Estimates, from a fitted model

# ML-estimated characteristic Debye temperature [kelvins]; ML-estimated melting temperature [K]; ML-estimated ΔH_f [eV per atom]; ML-estimated atomic volume [Å³/atom]
YRb0.012Cu0.388S2 is 299 1600 -1.9 21.7
La(BS)2 is 413 1800 -1.3 16.90
hexagonal Li0.88Nb3O0.8N3.2 (space group P63/mcm) is 470 2200 -1.5 10.73
Sb2Pd0.7Rh2.8S2 is 262 1300 -0.53 17.59
Eu2BaSb2 is 182 1700 -1.3 38.0
V0.49Ta0.51Se2 is 201 1400 -0.8 21.1
Ti3Nb2In3N2 is 355 1800 -0.8 15.47
NaV2 is 321 1200 0.23 18.47